Estimates from a network trained on simulations (not simulated directly)

amorphous Si82C9N9 at 2.398 g/cm³ by ML-r²SCAN+rVV10 (remark: a learned potential made the glass) -> Young's modulus 134 GPa
barium magnesium germanide Ba2Mg12Ge7 in P-6, no. 174 by ML-r2SCAN meta-GGA -> predicted band gap 0.04 eV
lanthanum vanadium nickel germanide LaV2Ni5Ge5 in P4bm, no. 100, nickel–lanthanum anti-site defect pair, charge: 0 by ML-r2SCAN meta-GGA -> energy to exchange two nearby atoms 4.14 eV
EuGa18Bi5ON23 in P1, no. 1 by ML-r2SCAN meta-GGA -> shear modulus 63 GPa
copper in Fm-3m, no. 225, isolated Y impurity by ML-r2SCAN meta-GGA -> heat of solution from its element 1.07 eV
Pd2Ge/N-terminated diamond(001) Schottky junction by ML-r2SCAN meta-GGA -> interface energy 4.30 J/m²
KBe6Ge9As12P3 in Aea2, no. 41, Ge_Be by ML-r²SCAN with HSE06 band edges (remark: further charges may be stable) -> transition level above valence band (+1/0) 0.86 eV
hafnium antimonide HfSb in P213, no. 198 by ML-PBEsol with spin–orbit coupling -> phonon-limited resistivity at 300 K 20.5 μΩ cm
Cl in hcp Co at 500 K by ML-r2SCAN meta-GGA -> free energy of segregation to grain boundaries -1.13 eV
interface of La0.5Y0.5Al0.5In0.5O3 with LaYO3 grown on PbSnO3(001) by an ML model of a dielectric-dependent hybrid with spin–orbit coupling (remark: this method failed a lab check) -> electron barrier from the first layer into the second 0.93 eV
interface of In0.75Ga0.25As0.6875P0.3125 with AlAsSb (Sb fraction 0.0625) grown on InP(110) by ML-HSE06 with spin–orbit coupling (remark: this method failed a lab check) -> hole barrier from the first layer into the second 0.22 eV
CuZn(110) on CaO(001) (rock salt structure) by ML-r²SCAN+rVV10 (remark: this method failed a lab check) -> work of separation 0.78 J/m²
Ba-Ca-Pt compound BaCaPt in P4/nmm, no. 129 by ML-GGA-PBEsol -> phonon-limited resistivity at 300 K 36.0 μΩ cm
Hf(0001) on a berlinite-type GaPO4(01−12) substrate by ML-r²SCAN+rVV10 (remark: this method failed a lab check) -> work of separation 2.80 J/m²
crystalline W3AgC4 electrode on ZrO2 by ML-r2SCAN meta-GGA (remark: a learned potential made the glass) -> unrelaxed work of separation 1.36 J/m²
CrIr4Mg5 in Amm2 by ML-r2SCAN meta-GGA -> formation energy -0.32 eV per atom
interface of ZnCdSe (Zn fraction 0.4375) with GaPSb (Sb fraction 0.5) grown on Si(001) by ML-HSE06 with spin–orbit coupling (remark: this method failed a lab check) -> electron barrier from the first layer into the second 0.54 eV
Cd(0001) on ScPO4(100) (zircon structure) by ML-r²SCAN+rVV10 with HSE06 band edges -> electron barrier 1.57 eV
FeInAs2O6 in C2/c, no. 15 by ML-r2SCAN meta-GGA -> hole mass 5.7 m_e
CeMnO4 in P2/c, (010) surface by ML-r²SCAN+rVV10 -> surface energy 1.22 J/m²
La2Ti2O5S2(001) surface in I4/mmm, no. 139 by ML-r2SCAN meta-GGA -> ionization energy 6.60 eV
amorphous Ge46Sb28As26 by ML-r²SCAN+rVV10 (remark: a learned potential made the glass) -> formation energy 0.14 eV/atom
Si47Te34Sb19 glass by ML-r²SCAN+D3 (remark: a learned potential made the glass) -> predicted gap without tail states 1.17 eV
Ge2OF2(110) surface in C2/m, no. 12, from the bulk band edges by ML-r²SCAN+rVV10 -> ionization energy 5.90 eV
vanadium oxide V8O in R3m, no. 160 by ML-r2SCAN meta-GGA -> bulk modulus 203 GPa
Ba8YMg28Sn7Rh4 in Cmcm, no. 63 by ML-r²SCAN+rVV10 -> predicted band gap 0.00 eV
interface of PbTiO3 with KSbO3 grown on SrTiO3(001) by an ML model of a dielectric-dependent hybrid with spin–orbit coupling (remark: this method failed a lab check) -> hole barrier from the first layer into the second 1.53 eV
RuAl(110) on a rutile-type MgF2(110) substrate by ML-r²SCAN+rVV10 (remark: this method failed a lab check) -> work of separation 0.58 J/m²
TaPd3 on ZnSe(110) by ML-r2SCAN meta-GGA -> interface energy 1.03 J/m²
Se71Sb21Ge8 glass by ML-r2SCAN meta-GGA (remark: a learned potential made the glass) -> static dielectric constant 16.7
Ba3Ti2S7 in I4/mmm by ML-r²SCAN+rVV10 -> shear modulus 36.7 GPa
Zn2SiS2 in Pmn21, no. 31 by ML-r2SCAN meta-GGA -> hole mass 0.44 m_e